Estimates, from a fitted model

For each compound: ML-estimated energy of formation [eV/atom]; ML-estimated thermal conductivity [W/(m K)]; ML-estimated Youngs modulus [GPa]
LiB (lithium monoboride) is -0.27, 26.8, 126
Sn2Ni3Ge is -0.29, 53, 146
PdGaHo4 is -0.61, 2.05, 76
CdAl2Cu is -0.10, 80, 108
SmBe2 is -0.08, 15.6, 105
BiKSeI2 is -0.81, 0.382, 23.4
Cu5Fe is 0.08, 60, 140
TcPrCl7 is -1.66, 0.86, 26.2
hexagonal SiSe6Ag8 (P6_3cm, #185) is -0.23, 0.254, 33.7
Mg2Ce is -0.12, 12.1, 47.8
FeAs4 is -0.18, 5.6, 204
HgMg7O12 is -2.13, 4.09, 180
NiAl5 (I4/mcm) is -0.29, 43.8, 140
orthorhombic AsSTl (Pnma, #62) is -0.24, 0.80, 25.8
TmErO3 is -3.92, 3.23, 196
Li3CrN3 is -0.66, 4.79, 110
HoAsS4 is -1.00, 2.19, 50
CuLi2F4 is -2.65, 2.61, 78
monoclinic Tl2S3 (thallium(III) sulfide) (C2/c, #15) is -0.23, 0.78, 25.5
HfAlZn2 (Pm-3m) is -0.41, 52, 178
LaLi2 is -0.02, 13.1, 20.9
MoNd2O6 is -3.09, 2.45, 126
V5SmO14 is -2.59, 1.89, 73
Ga3Si5 is 0.00, 16.6, 118